Surrogate-model predictions

* 4H-SiC (P63mc), V_Si defect immediately neighbouring an interstitial Cl atom: ML-estimated HSE06 binding energy with the Fermi level at the conduction band's bottom 3.17 eV
* wurtzite ZnO (P63mc), tin in place of one zinc atom next to tantalum on the zinc site: surrogate HSE06 binding energy evaluated at the valence band's top -2.21 eV
* silicon, C on Si's site next to P on Si's site: estimated HSE06 binding energy (positive if they attract) (C_Si(0) + P_Si(+1) + 2 e⁻ → C_Si–P_Si(-1)) 0.17 eV
* molybdenite (MoS2) (P63/mmc), Zr_Mo-Cu_i complex: ML-estimated HSE06 fixed-charge binding energy for Zr_Mo(-2) + Cu_i(+1) → Zr_Mo–Cu_i(-1) 0.99 eV
* CuAu-I ordered InGaAs2 (P-4m2), substitutional Sc on the Ga sublattice paired with Y in place of one Ga atom, an ordered alloy: surrogate HSE06 binding energy at E_F = the valence band's top -0.03 eV
* zinc-blende AlAs (F-43m), nearest-neighbour configuration of the Na_Al substitutional defect and Sc on the Al sublattice: ML-HSE06 Fermi-level-dependent binding energy at the valence band's top 0.08 eV
* wurtzite GaN, nearest-neighbor pair of Nb replacing a Ga atom and substitutional Cd on the Ga sublattice: ML-predicted HSE06 binding energy (positive if they attract) (Fermi level at the valence band's top) 0.65 eV
* quartz-type GeO2, nearest-neighbour pair of a single O vacancy and the S-on-O substitution: ML-HSE06 neutral binding energy 0.4 eV
* bixbyite In2O3, Mo on the In site next to Ti at an In site: ML-HSE06 binding energy of the neutral pair -0.29 eV
* hafnon, HfSiO4, complex of N at an interstitial site and substitutional F on the O site at nearest-neighbour separation: surrogate HSE06 fixed-charge binding energy (q = +3) -0.63 eV
* monoclinic HfO2, F on O's site next to interstitial Be: ML-estimated HSE06 neutral complex dissociation energy 0.51 eV
* zinc-blende CdTe (F-43m), Mn atom at an interstitial site beside a vacant Te site: ML-HSE06 neutral-state association energy 0.81 eV
* fluorite CaF2, extra, interstitial Cu atom beside Si on the F site: ML-HSE06 reaction energy gain for Si_F(+1) + Cu_i(+1) → Si_F–Cu_i(+2) 0.98 eV
* h-BN (P63/mmc), interstitial H next to interstitial Ni: ML-predicted HSE06 binding energy (attraction positive) for H_i(-1) + Ni_i(0) → H_i–Ni_i(-1) 0.78 eV
* Ge-I, complex of a Cu_i interstitial and a Ni atom at an interstitial site: surrogate HSE06 binding energy (positive if they attract) (Fermi level at mid-gap) 0.11 eV
* orthorhombic Si2N2O, antimony replacing a silicon atom next to a nitrogen vacancy: ML-HSE06 binding energy for Sb_Si(+1) + v_N(+1) → Sb_Si–v_N(+2) 0.89 eV
* alpha-Al2O3 (R-3c), first-neighbour pair formed by Nb on the Al sublattice and In on the Al sublattice: surrogate HSE06 binding energy (positive if they attract) (In_Al(0) + Nb_Al(+1) → In_Al–Nb_Al(+1)) 0.1 eV
* α-quartz SiO2 (P3221), Ge on Si's site next to interstitial Li: ML-HSE06 complex binding energy for total charge +1 0.02 eV
* monoclinic ZrO2 (P21/c), one Sn atom in place of a host Zr atom and substitutional Mg on the Zr site side by side: surrogate HSE06 binding energy at E_F = the conduction band's bottom -0.41 eV
* wurtzite AlN, hafnium on the aluminum site paired with interstitial manganese: surrogate HSE06 pair binding energy (Hf_Al(+1) + Mn_i(+2) → Hf_Al–Mn_i(+3)) -0.94 eV
* hexagonal La2O3, Zn on La's site next to interstitial Cu: estimated HSE06 binding energy (positive if they attract) (between neutral defects) 4.77 eV
* MgO (Fm-3m), Sc at a Mg site next to Zr at a Mg site: ML-predicted HSE06 binding energy when E_F lies at mid-gap -0.85 eV
* zinc-blende GaP, O occupying one P site with Re on the Ga sublattice as its nearest neighbour: ML-HSE06 binding energy of the 0 complex 0.88 eV
* bulk 2H-WS2, Re on W's site next to interstitial Li: estimated HSE06 energy lowering upon pairing, Re_W(-1) + Li_i(+1) → Re_W–Li_i(0) 0.48 eV
* HfZrO4 (Pc), Ga on Zr's site next to Ti on Hf's site, an ordered alloy: estimated HSE06 charge-conserving binding energy for Ga_Zr(+1) + Ti_Hf(0) → Ga_Zr–Ti_Hf(+1) 0.33 eV
* crystalline InGaZnO4, with Ga and Zn ordered in rows, single Si atom replacing Zn immediately neighbouring the Al-on-In substitution: ML-HSE06 equilibrium binding energy at mid-gap 0.04 eV
* β-Si3N4, 1NN complex of the C-on-Si substitution with substitutional C on the Si site: ML-predicted HSE06 binding energy (positive if they attract) (C_Si(0) + C_Si(0) → C_Si–C_Si(0)) 0.48 eV
* zinc-blende GaAs, Li on Ga's site next to Zn on Ga's site: ML-predicted HSE06 energy gain upon Li_Ga(0) + Zn_Ga(-1) + h⁺ → Li_Ga–Zn_Ga(0) 0.22 eV
* rutile SnO2, complex of beryllium on the tin site and the oxygen vacancy: ML-predicted HSE06 energy released by the reaction Be_Sn(-2) + v_O(+2) → Be_Sn–v_O(0) 2.87 eV
* zinc-blende InP, complex of Mo replacing an In atom and Ti in place of one In atom: estimated HSE06 binding energy (positive if they attract) (Mo_In(+1) + Ti_In(+1) → Mo_In–Ti_In(+2)) -0.18 eV
* wurtzite BeO, complex of one Ta atom in place of a host Be atom and one Li atom in an interstitial position at nearest-neighbour separation: ML-estimated HSE06 binding energy (attraction positive) for Ta_Be(-2) + Li_i(+1) → Ta_Be–Li_i(-1) 2.65 eV
* β-Ga2O3, Ta on the Ga sublattice next to Si occupying one Ga site: ML-HSE06 binding energy associated with Si_Ga(+1) + Ta_Ga(0) → Si_Ga–Ta_Ga(+1) 0.02 eV